Calculated results with some random noise added

formula; space group; case; method; remark; result
Si2N2O; Cmc21, No. 36; H_i–O_N center; approximate DFT-HSE06; -; binding energy (positive if they attract) (between neutral defects) 4 eV
C; Fd-3m; Ge on C's site next to O on C's site; approximate DFT-HSE06; -; binding energy (positive if they attract) (Ge_C(0) + O_C(+1) → Ge_C–O_C(+1)) 1.76 eV
Y2O3; Ia-3, No. 206; diffusion of interstitial Zn, bixbyite, net charge 0; approximate DFT-HSE06; In r2SCAN a form with the displaced host atom further from the guest, or the host further rearranged, lies up to 0.4 eV below the lowest compact form; migration barrier (in all three dimensions) 0.42 eV
diamond-cubic Ge; -; V_Ge–S_Ge center; approximate DFT-HSE06; -; transition level above valence band (0/-1) 0.32 eV